Estimates for ideal, clean interfaces

[ML-predicted r2SCAN+rVV10] TaB₂(101̄2) (P6/mmm) grown on Y₂C(0001) (R3̄m): work of separation per unit area = 3 J/m2
[ML-predicted r2SCAN+rVV10] SrWO₄(001) (I4₁/a) grown on BaSb₂O₆(101̄1) (P3̄1m): work of separation per unit area = 1 J/m2